Estimated by a model fitted to DFT

{"compound": "β-Ga2O3", "system": "P in place of one O atom beside In at a Ga site", "method": "ML-estimated HSE06", "remark": "shallow levels aren't counted", "energy of the +3/+1 transition above the valence band top [eV]": 1.79}
{"compound": "4H-silicon carbide", "space_group": "P63mc", "system": "complex of vanadium at the Si position and interstitial Mn", "method": "ML-estimated HSE06", "remark": "shallow levels aren't counted", "charge-state transition level (2+/1+) referenced to the VBM [eV]": 0.98}
{"compound": "monoclinic HfO2", "system": "In_Hf-La_Hf complex", "method": "surrogate HSE06", "remark": "shallow levels aren't counted", "transition level for +1/0 relative to the VBM [eV]": 0.35}
{"compound": "zinc-blende BN", "system": "1NN complex of a single Ca atom replacing B with one Ca atom in place of a host B atom", "method": "ML-predicted HSE06", "remark": "shallow levels aren't counted", "ε(+1/0) referenced to the valence band edge [eV]": 0.83}
{"compound": "θ-Al2O3", "system": "complex of an extra K atom between lattice sites and Li occupying one Al site at nearest-neighbour separation", "method": "ML-estimated HSE06", "remark": "shallow levels aren't counted", "+1/0 thermodynamic level (from VBM) [eV]": 0.71}
{"compound": "tetragonal GeO2", "system": "Cu_Ge-Cu_Ge pair", "method": "ML-estimated HSE06", "remark": "shallow levels aren't counted", "(+1/0) level measured from the valence band maximum [eV]": 0.16}
{"compound": "wurtzite GaN", "space_group": "P63mc", "system": "Sc on Ga's site next to interstitial C", "method": "ML-HSE06", "remark": "shallow levels aren't counted", "0/-1 level relative to the VBM [eV]": 2.79}
{"compound": "baddeleyite (ZrO2)", "system": "nearest-neighbour pair of the Cr interstitial and Ba occupying one Zr site", "method": "ML-predicted HSE06", "remark": "shallow levels aren't counted", "location of ε(0/-1) above the valence band edge [eV]": 3.21}